# Approximate values from a learned model for known or invented materials

RbNdS2 [R-3m] by ML-r2SCAN+rVV10 -> highest lattice vibrational frequency 287 1/cm
Gd2Zn2O5 [C2/c], at 300 K by ML-r²SCAN -> median lifetime of heat-carrying phonons 11 ps